Values estimated by a neural network for real and hypothetical materials (not calculations).

ML-r2SCAN meta-GGA run on Ta2W2Pt [P4/nmm, #129] finished: V/N = 16.5 Å^3/atom
ML-r2SCAN meta-GGA run on BaAc2TiGeS3 [P4/mmm, #123] finished: V/N = 27.2 Å^3/atom
ML-r2SCAN meta-GGA run on CeTa10GaRu6Pt2 [Fm-3m, #225] finished: V/N = 16.7 Å^3/atom
ML-r²SCAN+rVV10 run on K2Pt3SnS6 [R-3m] finished: V/N = 23.8 Å^3/atom